Machine-learning estimates for materials that may not exist (not calculations):

Q: What does ML-r²SCAN with hybrid band edges give for a-Sc₀.₆Zr₀.₄O₁.₄₆N₀.₁₆ on an InGaAs₂ substrate (remark: a learned potential made the glass; this method failed a lab check)?
A: The electron barrier is 2.40 eV.

Q: What does ML-r²SCAN with hybrid band edges give for a-SmO₀.₃₃N₀.₇₈ on a 1L-MoSe₂ substrate (remark: a learned potential made the glass; this method failed a lab check; 4f levels left out)?
A: The electron barrier is 1.32 eV.

Task: estimate the ML-r²SCAN with hybrid band edges result for a-Ti₀.₉Ga₀.₁O₁.₉₅ on a 4H-SiC substrate (remark: a learned potential made the glass; this method failed a lab check).
Answer: electron barrier -0.34 eV

Q: What does ML-r²SCAN with hybrid band edges give for amorphous In0.8Mg0.2O1.4 on GaN (remark: a learned potential made the glass; this method failed a lab check)?
A: The electron barrier is -1.44 eV.

Task: estimate the ML-r²SCAN with hybrid band edges result for a-Ti₀.₆Zr₀.₄O₂ on a gallium phosphide substrate (remark: a learned potential made the glass; this method failed a lab check).
Answer: electron barrier 0.29 eV

Q: What does ML-r²SCAN with hybrid band edges give for a-Ga₀.₆Si₀.₄O₁.₀₃N₀.₄₄ on a 4H-SiC substrate (remark: a learned potential made the glass; this method failed a lab check)?
A: The electron barrier is 0.05 eV.

Task: estimate the ML-r²SCAN with hybrid band edges result for amorphous Ti0.6Y0.4O1.31N0.33 on 4H-SiC (remark: a learned potential made the glass; this method failed a lab check).
Answer: electron barrier -0.60 eV

Q: What does ML-r²SCAN with hybrid band edges give for a-Al₀.₉Ga₀.₁O₁.₅ on an InAlAs₂ substrate (remark: a learned potential made the glass; this method failed a lab check)?
A: The electron barrier is 1.52 eV.